Estimates for ideal, clean interfaces

- cubic GaSb(111)B deposited on trigonal MgBe2N2(0001): surrogate r2SCAN+rVV10 work of separation 0.45 J/m²
- orthorhombic RuB2(100) deposited on cubic HfRu(111): surrogate r2SCAN+rVV10 work of separation 5.03 J/m²
- Cmcm Al2TiO5(010) on I4/mmm Sr4As2O(001): surrogate r2SCAN+rVV10 work of separation 0.63 J/m²
- δ-Ni2Si(100) deposited on tetragonal ZrO2(001): surrogate r2SCAN+rVV10 (remark: this method failed a lab check: work of separation) work of separation 1.67 J/m²